Estimates for ideal, clean interfaces

compound & functional & remark & work of separation [J/m²] \\
\hline
film of cubic VH$_{2}$(111) on cubic Ti$_{2}$C(111) & ML-predicted r2SCAN+rVV10 & - & 4.49 \\
film of hexagonal Ti$_{2}$AlC(0001) on antifluorite K$_{2}$S(110) & ML-predicted r2SCAN+rVV10 & this method failed a lab check: work of separation & 1.25 \\
film of L21 Co$_{2}$FeAl(100) on cubic ZnS(100) & ML-predicted r2SCAN+rVV10 & this method failed a lab check: work of separation & 2.29 \\
film of cubic HoTl(111) on trigonal BaMg$_{2}$P$_{2}$(0001) & ML-predicted r2SCAN+rVV10 & this method failed a lab check: work of separation & 1.37 \\
film of antiperovskite Ti$_{3}$AlN(110) on cubic PtSn$_{2}$(110) & ML-predicted r2SCAN+rVV10 & - & 2.95 \\
film of cubic ZnSe(110) on cubic K$_{2}$O(111) & ML-predicted r2SCAN+rVV10 & - & 0.24 \\
film of γ-AgI(100) on orthorhombic AlTaO$_{4}$(010) & ML-predicted r2SCAN+rVV10 & - & 0.47 \\
Sr(111) bonded to HfO$_{2}$(111) (baddeleyite type) & ML-predicted r2SCAN+rVV10 & this method failed a lab check: a work of adhesion's change between two substrates & 0.98 \\
P63mc ZnO(10-10) on Fm-3m Cs2GeF6(111) & ML-predicted r2SCAN+rVV10 & - & 0.54 \\
Fm-3m Al(100) on P42/mnm TaO2(110) & ML-predicted r2SCAN+rVV10 & - & 1.76 \\
film of trigonal HfTe$_{2}$(0001) on trigonal Er$_{2}$O$_{2}$Se(0001) & ML-predicted r2SCAN+rVV10 & this method failed a lab check: work of separation & 0.44 \\
Mo(110) bonded to tugarinovite-type WO$_{2}$(111) & ML-predicted r2SCAN+rVV10 & this method has passed no lab check, and failed one on pairs that react & 2.61 \\
Rh(111) bonded to scheelite-type SrMoO$_{4}$(001) & ML-predicted r2SCAN+rVV10 & this method failed a lab check: a work of adhesion's change between two substrates & 0.95 \\
film of C15 LuIr$_{2}$(100) on B2 TiRe(110) & ML-predicted r2SCAN+rVV10 & - & 4.89 \\
P63mc CuI(11-20) on F-43m HoAuSn(110) & ML-predicted r2SCAN+rVV10 & - & 1.02 \\
film of hexagonal Nb$_{2}$GaC(0001) on scheelite CaWO$_{4}$(101) & ML-predicted r2SCAN+rVV10 & this method failed a lab check: work of separation & 1.62 \\
Im-3m Li(100) on R-3m BaSiF6(11-20) & ML-predicted r2SCAN+rVV10 & this method failed a lab check: work of separation & 0.69 \\
P63/mmc Pm(0001) on Pmmn Cu3Sn(100) & ML-predicted r2SCAN+rVV10 & - & 2.65 \\
Pnma CoB(001) on P63/mmc Zn(0001) & ML-predicted r2SCAN+rVV10 & - & 2.82 \\
film of hexagonal MnBi(10$\bar{1}$0) on cubic CuI(100) & ML-predicted r2SCAN+rVV10 & this method failed a lab check: work of separation & 0.86 \\
Pm-3m TiIr3(100) on Fm-3m SrO(100) & ML-predicted r2SCAN+rVV10 & this method failed a lab check: work of separation & 1.07 \\
RbAlF4 (001) [P4/mbm] grown on Cu2ZnGeS4 (001) [I-42m] & ML-predicted r2SCAN+rVV10 & - & 0.23 \\
film of monoclinic TaSb$_{2}$(10$\bar{1}$) on rhombohedral Fe$_{2}$O$_{3}$(01$\bar{1}$2) & ML-predicted r2SCAN+rVV10 & this method failed a lab check: work of separation & 0.68 \\
I4/mmm MoSi2(110) on Im-3m Na(111) & ML-predicted r2SCAN+rVV10 & - & 1.2 \\